Estimates for ideal, clean interfaces

According to ML-predicted r²SCAN+rVV10, the Ta(110)/Er2O2Se(0001) interface (remark: this method failed a lab check: work of separation) has a work of separation of 2.25 J/m². At the ML-predicted r²SCAN+rVV10 level, the YVO4(110)/Ta(110) interface (remark: this method failed a lab check: a work of adhesion's change between two substrates) shows a work of separation of 2.09 J/m².